Estimates, from a fitted model

# ML-estimated highest phonon frequency [cm⁻¹]; ML-estimated bulk modulus [GPa]; ML-estimated coefficient of thermal conductivity [W/(m K)]; ML-estimated formation enthalpy [eV/atom]; ML-estimated linear thermal expansion coefficient [10⁻⁶/K]
La0.93Ca0.07MnO3 is 620 133 6.8 -2.97 11.8
LiRu1.94Re0.06O4 is 710 138 4.56 -1.38 10.0
Ba2MgSi2Se7 is 510 35.4 0.78 -1.41 14.6
EuGe2Os2 is 280 113 10.1 -0.42 9.8
Ag3VLi2Te2 is 320 46.2 1.12 -0.44 19.8
Na2CuSnO4 is 650 85 4.55 -1.67 13.6
LaAl3(BO3)4 is 1400 180 6.6 -3.19 7.2
Cs2ReBr6 is 230 12.8 0.56 -1.27 35.5
Li2Ca4SiGeO9 is 910 90 2.28 -2.99 11.4
Ca2MnN2 is 700 86 4.85 -0.91 13.3
Ba2CuCl2O2 is 480 55 2.55 -2.42 19.3
RbScSe2 is 260 43.8 1.99 -1.82 16.9
Mn0.57Fe0.43CO3 is 1400 110 3.71 -1.69 11.7
Ba2SnTe3F2 is 280 30.9 1.12 -2.13 18.1
Mn0.1Mo0.9N0.98 is 650 314 13.5 -0.51 8.1
HoZrSi is 290 89 11.6 -0.77 9.1
Ba0.4La1.6C2.931 is 1300 72 5.2 -0.33 10.2
Ag2CS3 is 1200 31.5 0.429 -0.03 20.4
PdAl1.4Zn0.6 is 360 129 46.6 -0.66 13.7
Rb2LiInCl6 is 320 21.7 0.81 -1.95 34.3
K24Si136 is 500 83 15.1 -0.09 8.6
CeGdO4 is 530 190 7.3 -3.75 10.9
Tl2ZnCl4 is 260 16.6 0.53 -1.23 26.7
Li0.49Mn3Ni2.51O8 is 670 166 4.59 -1.75 10.1
CoAgC2 is 1200 139 17.7 0.36 10.8
CsSb2S is 290 15.5 0.93 -0.57 27.5
Gd5InFe2Co2O15 is 670 180 2.78 -2.72 9.3
RbSr(AlH4)3 is 1900 16.4 2.44 -0.27 22.4
EuGaN0.3O2.7 is 720 161 4.67 -2.65 8.3
Cd2Sn is 110 45.9 37.8 -0.01 21.5
LiCuPO4 is 1200 73 3.80 -2.15 11.2
AlSnH2CO5 is 2700 35.8 2.16 -1.76 13.3